Estimated by a model fitted to DFT

Formula & Space group & System & Method & Remark & Result \\
\hline
rutile SnO2 & P42/mnm & Al on Sn's site next to Te on O's site & ML-HSE06 & shallow levels aren't counted & (3+/+) thermodynamic transition level above the valence band edge 1.22 eV \\
monoclinic hafnium oxide & - & Cu$_\text{i}$-Cr$_\text{i}$ associate & ML-predicted HSE06 & shallow levels aren't counted & (2−/3−) thermodynamic transition level above the valence band edge 5.63 eV \\
2H-tungsten disulfide & - & Zn$_\text{W}$-Ge$_\text{W}$ associate & surrogate HSE06 & - & E$_b$ for Ge$_\text{W}^{×}$ + Zn$_\text{W}$′ → (Ge$_\text{W}$–Zn$_\text{W}$)′ (> 0 is attractive) 0.31 eV \\
β-gallium oxide & - & P$_\text{O}$-In$_\text{Ga}$ associate & estimated HSE06 & shallow levels aren't counted & (3+/+) thermodynamic transition level above the valence band edge 1.79 eV \\
beta-silicon nitride & P6$_3$/m, no. 176 & K$_\text{i}$-In$_\text{Si}$ associate & ML-estimated HSE06 & shallow levels aren't counted & (+/0) thermodynamic transition level above the valence band edge 0.02 eV \\
SiC & P63mc & K migration by the vacancy mechanism, 4H, on Si's site, paired with a vacancy of Si, charge +1 & ML-r2SCAN & - & migration barrier 4.82 eV \\
zinc-blende gallium antimonide & F-43m, no. 216 & complex formed by a vanadium interstitial and Ni replacing Ga & ML-HSE06 & - & E$_b$ for Ni$_\text{Ga}$′ + vanadium$_\text{i}^{•}$ → (Ni$_\text{Ga}$–vanadium$_\text{i}$)$^{×}$ (> 0 is attractive) 0.44 eV \\
LaAlO3 & R-3c & Nb migration by the interstitial mechanism, rhombohedral, charge +3 & surrogate HSE06 & - & migration barrier 2.06 eV \\
WC-type tantalum nitride & - & N-vacancy-assisted migration of N-site Ag & ML-predicted r2SCAN & - & migration barrier 4.81 eV \\
h-BN & P63/mmc & As on N's site next to B on N's site & estimated HSE06 & shallow levels aren't counted & acceptor ionization energy (0/−) 3.85 eV \\
InGaZnO4 & P2/m & Fe on Ga's site next to P on O's site, an ordered alloy & ML-predicted HSE06 & shallow levels aren't counted & (2+/+) thermodynamic transition level above the valence band edge 1.81 eV \\
diamond cubic silicon & - & Be$_\text{i}$-Te$_\text{Si}$ associate & surrogate HSE06 & - & E$_b$ for Te$_\text{Si}^{•}$ + Be$_\text{i}^{×}$ → (Te$_\text{Si}$–Be$_\text{i}$)$^{•}$ (> 0 is attractive) 0.73 eV \\
m-zirconia & - & Na$_\text{Zr}$-Be$_\text{Zr}$ associate & surrogate HSE06 & - & E$_b$ for Fermi level at the host's own trapped hole's level (> 0 is attractive) 0.91 eV \\
zinc-blende GaAs & F-43m & Sn on Ga's site next to interstitial Cr & surrogate HSE06 & - & E$_b$ for Sn$_\text{Ga}^{•}$ + Cr$_\text{i}^{×}$ → (Sn$_\text{Ga}$–Cr$_\text{i}$)$^{•}$ (> 0 is attractive) 0.1 eV \\
rutile (titanium dioxide) & - & Si$_\text{Ti}$-Ga$_\text{Ti}$ associate & ML-predicted HSE06 & shallow levels aren't counted & acceptor ionization energy (0/−) 0.46 eV \\
zinc-blende SiGe & F-43m & Sb on Si's site next to interstitial Li, an ordered alloy & ML-predicted HSE06 & - & E$_b$ for Fermi level at the conduction band minimum (> 0 is attractive) 0.11 eV \\
wurtzite gallium nitride & - & interstitial Ni (Ni$_\text{i}$) diffusion, singly positive & estimated HSE06 & - & migration barrier 0.79 eV \\
bulk 2H-molybdenum disulfide & - & interstitial Ni (Ni$_\text{i}$) diffusion, singly positive & ML-estimated r2SCAN & - & migration barrier 0.75 eV \\
HfZrO4 & Pc & Ta on Zr's site next to W on Hf's site, an ordered alloy & ML-HSE06 & shallow levels aren't counted & (3+/2+) thermodynamic transition level above the valence band edge 3 eV \\
garnet YAG & - & interstitial Sc (Sc$_\text{i}$) diffusion, triply positive & ML-estimated r2SCAN & - & migration barrier 1.08 eV \\
alpha-quartz silica & - & Fe$_\text{i}$-Se$_\text{O}$ associate & ML-HSE06 & - & E$_b$ for Fermi level at the valence band maximum (> 0 is attractive) -1.3 eV \\
ZnSe & F-43m & C migration by the interstitial mechanism, zinc-blende, charge +2 & ML-estimated r2SCAN & - & migration barrier 0.79 eV \\
hexagonal La2O3 & P-3m1 & C on O's site next to a vacancy of O & ML-HSE06 & - & E$_b$ for C$_\text{O}$′ + V$_\text{O}^{••}$ → (C$_\text{O}$–V$_\text{O}$)$^{•}$ (> 0 is attractive) 0.68 eV \\
2H-tungsten diselenide & - & F$_\text{i}$-N$_\text{Se}$ associate & ML-HSE06 & - & E$_b$ for N$_\text{Se}^{×}$ + F$_\text{i}$′ + h⁺ → (N$_\text{Se}$–F$_\text{i}$)$^{×}$ (> 0 is attractive) 0.3 eV \\
wurtzite aluminum nitride & P6$_3$mc, no. 186 & Fe$_\text{Al}$-Fe$_\text{Al}$ associate & ML-estimated HSE06 & shallow levels aren't counted & (−/2−) thermodynamic transition level above the valence band edge 3.99 eV \\
wurtzite BeO & P63mc & Li on Be's site next to S on O's site & surrogate HSE06 & - & E$_b$ for Li$_\text{Be}$′ + S$_\text{O}^{•}$ → (Li$_\text{Be}$–S$_\text{O}$)$^{×}$ (> 0 is attractive) 1.34 eV \\
zinc-blende indium phosphide & - & In-vacancy-assisted migration of In-site Sr, net charge -4 & ML-estimated HSE06 & - & migration barrier 2.05 eV \\
alpha-alumina & R-3c, no. 167 & C$_\text{O}$-Be$_\text{Al}$ associate & ML-predicted HSE06 & shallow levels aren't counted & (+/−) thermodynamic transition level above the valence band edge 3.7 eV \\
zinc-blende aluminum arsenide & - & V$_\text{As}$-Ga$_\text{Al}$ associate & surrogate HSE06 & shallow levels aren't counted & donor ionization energy (+/0) 0.75 eV \\
rutile GeO2 & P42/mnm & N on O's site next to interstitial Cr & ML-estimated HSE06 & - & E$_b$ for Fermi level in the middle of the gap (> 0 is attractive) 1.48 eV \\
Si2N2O & Cmc21 & B on Si's site next to Sr on Si's site & estimated HSE06 & shallow levels aren't counted & (2−/3−) thermodynamic transition level above the valence band edge 3.75 eV \\
zinc-blende cadmium telluride & - & Ti$_\text{Cd}$-P$_\text{Te}$ associate & surrogate HSE06 & - & E$_b$ for P$_\text{Te}$′ + Ti$_\text{Cd}^{×}$ → (P$_\text{Te}$–Ti$_\text{Cd}$)′ (> 0 is attractive) 0.21 eV \\